Machine-learning estimates, not calculations

{"formula": "P63/mmc Cd(0001) on Pm-3m NiAl(111)", "xc": "ML-predicted r2SCAN+rVV10", "W_sep [J m⁻²]": 2.29}
{"formula": "hexagonal Zr5Si3(0001) grown on hexagonal CdS(10-10)", "xc": "ML-predicted r2SCAN+rVV10", "remark": "this method failed a lab check: work of separation", "W_sep [J m⁻²]": 2.51}
{"formula": "rhombohedral NaLuS2(10-14) grown on cubic PtP2(100)", "xc": "ML-predicted r2SCAN+rVV10", "W_sep [J m⁻²]": 0.83}
{"formula": "cubic BaSnO3(110) grown on pyrochlore Gd2Ti2O7(110)", "xc": "ML-predicted r2SCAN+rVV10", "W_sep [J m⁻²]": 1.64}
{"formula": "cubic GaAs(111)B grown on cubic CeO2(111)", "xc": "ML-predicted r2SCAN+rVV10", "W_sep [J m⁻²]": 0.97}
{"formula": "tetragonal TiAl(101) grown on rocksaline MgMoN2(0001)", "xc": "ML-predicted r2SCAN+rVV10", "remark": "this method failed a lab check: work of separation", "W_sep [J m⁻²]": 2.16}
{"formula": "fcc Au(110) grown on WC-type MoP(0001)", "xc": "ML-predicted r2SCAN+rVV10", "W_sep [J m⁻²]": 3.48}
{"formula": "cubic PdCu3(111) grown on orthorhombic Ge2ON2(010)", "xc": "ML-predicted r2SCAN+rVV10", "remark": "this method failed a lab check: work of separation", "W_sep [J m⁻²]": 1.99}
{"formula": "GaSe(0001) [P63/mmc] grown on cubic BaS(100)", "xc": "ML-predicted r2SCAN+rVV10", "W_sep [J m⁻²]": 0.3}
{"formula": "cubic TaIr3(111) grown on trigonal HfS2(0001)", "xc": "ML-predicted r2SCAN+rVV10", "remark": "this method failed a lab check: work of separation", "W_sep [J m⁻²]": 1.26}
{"formula": "hexagonal Ti(10-10) grown on orthorhombic BaZnOS(110)", "xc": "ML-predicted r2SCAN+rVV10", "remark": "this method failed a lab check: work of separation", "W_sep [J m⁻²]": 3}
{"formula": "Ba(110) on FeSi-structured CoSi(110)", "xc": "ML-predicted r2SCAN+rVV10", "remark": "this method has passed no lab check, and failed one on pairs that react", "W_sep [J m⁻²]": 2.17}
{"formula": "tetragonal CoPt(001) grown on cubic AlAs(100)", "xc": "ML-predicted r2SCAN+rVV10", "remark": "this method failed a lab check: work of separation", "W_sep [J m⁻²]": 3.05}
{"formula": "cubic BaMoO3(110) grown on ilmenite-type CaSnO3(10-14)", "xc": "ML-predicted r2SCAN+rVV10", "remark": "this method failed a lab check: work of separation", "W_sep [J m⁻²]": 1.81}
{"formula": "γ′-Cu3Al(001) grown on tetragonal Nb5Si3(100)", "xc": "ML-predicted r2SCAN+rVV10", "W_sep [J m⁻²]": 3.22}
{"formula": "P4/nmm InBi(001) on Pnma CoB(001)", "xc": "ML-predicted r2SCAN+rVV10", "W_sep [J m⁻²]": 2.18}